Output of a DFT surrogate for real and hypothetical materials (not calculations):

crystal & space group & functional & remark & result \\
\hline
Os(0001) on MoB(110) (α-MoB structure) & - & ML-r²SCAN+rVV10 & this method failed a lab check & work of separation 4.73 J/m² \\
Ce2Np2Al3B3N13 & Imm2 & ML-r2SCAN & - & electronic permittivity by r2SCAN 9.9 \\